Surrogate-model predictions

Pm-3m PrB6(111) on P21/m ZrS3(001) | estimated r2SCAN+rVV10 (remark: this method failed a lab check: work of separation) | work of separation W_sep: 0.56 J/m2
Sn(100)/TiSb₂(101) stack | estimated r2SCAN+rVV10 | work of separation W_sep: 1.21 J/m2